Q: What does ML-r2SCAN+rVV10 give for orthorhombic Ra1 S3 Sn1 (#62)?
A: The hole effective mass mp* is 1.18 m0.

Task: estimate the ML-r2SCAN+rVV10 result for rhombohedral Cl6 Cs1 In2 Y1 (#146).
Answer: hole effective mass mp* 3.5 m0

Task: estimate the ML-r2SCAN+rVV10 result for tetragonal Cr1 Mg4 N1 O4 (#123).
Answer: hole effective mass mp* 1.67 m0

Task: estimate the ML-r2SCAN+rVV10 result for monoclinic Ba1 In2 Se2 Te4 (#4).
Answer: hole effective mass mp* 0.90 m0

Q: What does ML-r2SCAN, averaged at 300 K, over all directions give for triclinic Fe8 K5 S10 (#2)?
A: The direction-averaged hole mass is 13.4 m0.

Task: estimate the ML-r2SCAN+rVV10, without spin-orbit coupling, averaged at 300 K, over all directions result for orthorhombic K2 Pu1 S4 Sc1 (#44).
Answer: direction-averaged hole mass 4.7 m0

Q: What does ML-DFT-r2SCAN give for monoclinic Cu1 Ga1 O8 P2 (#13)?
A: The hole effective mass mp* is 4.3 m0.

Task: estimate the ML-DFT-r2SCAN result for orthorhombic Ba1 Ge2 O5 (#62).
Answer: hole effective mass mp* 6.4 m0